Estimated by a model fitted to DFT

[surrogate r²SCAN+rVV10] Cu6Sn5 (001) on NiSb (10-10): work of separation (WoS) = 1.5 J/m^2